At the ML-r²SCAN, quasi-harmonic to first order level, HfSnO4 (space group Cmmm) shows a mean linear thermal expansion at 300 K by r2SCAN of 3.1 10⁻⁶/K.
According to an ML model of the study of adsorption in HSE06 (starting from r²SCAN+rVV10's structures), Ru4Ir5(1 0 7) surface (space group I4/mmm) has an adsorption energy of O by HSE06 of 0.07 eV.